compound & space group & system & theory & ionization energy [eV] \\
\hline
LuAu3S6 & P-3m1 & (0001) surface & ML-r2SCAN & 6.45 \\
Ba24Sr11ZnO36 & Pmm2 & (1 1 0)-oriented surface & ML-r2SCAN & 3.26 \\
Sr5Sc2Ti2O11F2 & Pna2_1 & (2 1 0)-oriented surface & ML-r2SCAN & 4.95 \\
Ca5ZnO6 & C2/m & (1 3 1)-oriented surface & ML-r²SCAN+rVV10 & 4.36 \\
CaMg(O2)2 & R-3 & (11-20)-oriented surface & ML-r²SCAN+rVV10 & 4.94 \\
Lu2O2Se & P-3m1 & (10-11) surface & ML-r2SCAN & 5.02 \\
Y3CuSiSe7 & P6_3 & (10-10)-oriented surface & ML-r2SCAN & 5.62 \\
AuHg2CrS4 & Cm & (0 1 0)-oriented surface & ML-r2SCAN & 5.58 \\